ML estimates for materials that may not exist

With ML-r2SCAN+rVV10, we obtain for a-HfO$_2$-GeO$_2$-Ga$_2$O$_3$ (molar ratio 83.2:11.6:5.3) (remark: a learned potential made the glass) an elastic modulus (E) of 138 GPa.

With ML-r2SCAN+rVV10, we obtain for a-Au$_{73}$H$_{27}$ (2.102 g/cm3) (remark: a learned potential made the glass) an elastic modulus (E) of 64 GPa.

Calculations on amorphous Co$_{45}$B$_{34}$W$_{21}$ alloy with ML-r2SCAN meta-GGA (remark: a learned potential made the glass; the modulus is about 15% above a fully relaxed glass's) yield an elastic modulus (E) of 241 GPa.

With ML-r2SCAN+rVV10, we obtain for amorphous Si74B18Fe8 oxynitride with 59% N (remark: a learned potential made the glass) an elastic modulus (E) of 160 GPa.

With ML-r2SCAN+rVV10, we obtain for amorphous Al67Ca33 oxide (remark: a learned potential made the glass) an elastic modulus (E) of 104 GPa.

With ML-r2SCAN+rVV10, we obtain for a-In$_2$O$_3$–Ta$_2$O$_5$–SnO$_2$ (67.9 mol% In$_2$O$_3$, 20.8 mol% Ta$_2$O$_5$, 11.3 mol% SnO$_2$) (remark: a learned potential made the glass) an elastic modulus (E) of 106 GPa.

With ML-r2SCAN+rVV10, we obtain for a-B$_{0.1}$H$_{0.9}$ (3.100 g/cm3) (remark: a learned potential made the glass) an elastic modulus (E) of 449 GPa.

Calculations on a-Te$_{66}$Sn$_{23}$Sb$_{11}$ with ML-r2SCAN+rVV10 (remark: a learned potential made the glass) yield an elastic modulus (E) of 23 GPa.

With ML-r2SCAN meta-GGA, we obtain for a-Nb$_{51}$N$_{49}$ (remark: a learned potential made the glass; the modulus is about 15% above a fully relaxed glass's) an elastic modulus (E) of 202 GPa.

Calculations on a-Hf$_{0.53}$Ga$_{0.31}$Zr$_{0.16}$O$_{1.66}$N$_{0.12}$ with ML-r2SCAN+rVV10 (remark: a learned potential made the glass) yield an elastic modulus (E) of 139 GPa.

Calculations on amorphous Y65Si21B14 oxynitride with 33% N with ML-r2SCAN+rVV10 (remark: a learned potential made the glass) yield an elastic modulus (E) of 107 GPa.

With ML-r2SCAN+rVV10, we obtain for a-Al$_2$O$_3$–HfO$_2$–Ta$_2$O$_5$ (30.2 mol% Al$_2$O$_3$, 56.1 mol% HfO$_2$, 13.7 mol% Ta$_2$O$_5$) (remark: a learned potential made the glass) an elastic modulus (E) of 140 GPa.